Estimates for ideal, clean interfaces

{"compound": "tetragonal V3S(100)/cubic Cu(100)", "method": "surrogate r²SCAN+rVV10", "work of separation [J/m²]": 2.8}
{"compound": "Cu(111) on CaMoO4(001) (scheelite structure)", "method": "surrogate r²SCAN+rVV10", "remark": "this method failed a lab check: a work of adhesion's change between two substrates", "work of separation [J/m²]": 0.6}